Machine-learning estimates, not calculations

Q: What does ML-estimated HSE give for the molybdenum-phosphorus pair (MoHf–PHf) in m-HfO2?
A: The association energy (neutral pair from neutral constituents, isolated defects minus complex) is 0.29 eV.

Q: What does ML-predicted HSE give for the fluorine-gallium pair (F_N–Ga_i) in Ga1 N1?
A: The association energy (E_F at the CBM, isolated defects minus complex) is 2.03 eV.

Q: What does ML-HSE give for the beryllium-potassium pair (BeAl–KAl) in α-Al2O3 (R-3c, No. 167)?
A: The association energy ((Be_Al–K_Al)[0] formed from Be_Al[0] + K_Al[0], isolated defects minus complex) is 1.77 eV.